compound	space group	system	theory	frequency below which heat is carried (90%) [cm-1]
SiNi3Ge2O9	R-3m	at 300 K	ML-r2SCAN+U	184
MgTeGe	P3m1	at 300 K	ML-r2SCAN+rVV10	91